A fitted model's guesses for possibly hypothetical materials (not simulated directly)

[ML-DFT-r2SCAN] In3Nb12P8 (P63/mcm, #193), neutral In vacancy, In-rich: formation energy = 0.84 eV
[ML-DFT-HSE06] amorphous Ga10Sb5S53Se32 (remark: a learned potential made the glass): estimated gap without tail states = 1.97 eV